Q: What does ML-r2SCAN with HSE06 band edges give for an O-site vacancy in yttrium nickel oxide (YNiO2) in #166 (in the growth that favours it most) (remark: further charges may be stable)?
A: The formation energy ΔEf with the Fermi level at the center of the bandgap is 3.13 eV.

Task: estimate the ML-RPBE result for the (0 0 1) facet of V-Ta-Re compound V6TaRe2 in #12.
Answer: nitrogen adsorption energy calculated with the RPBE functional -2.48 eV

Task: estimate the ML-r2SCAN meta-GGA result for the Pt3Cr/HfO2 interface, interfacial oxygen 4.5 nm⁻² (remark: a learned potential made the glass).
Answer: work of separation with slabs frozen at the interface geometry 2.70 J/m²

Task: estimate the ML-r2SCAN+U and HSE06 result for CaMnTi(PO4)3 in #9.
Answer: optical permittivity ε_opt 3.21